Surrogate-model predictions

monoclinic hafnium dioxide, Si-Li pair (Si_Hf–Li_i) by ML-predicted HSE => pairing energy (neutral pair from neutral constituents, energy cost of separating the pair) 1.8 eV
α-germanium, P-K pair (P_Ge–K_i) by ML-estimated HSE => pairing energy (neutral pair from neutral constituents, energy cost of separating the pair) 0.13 eV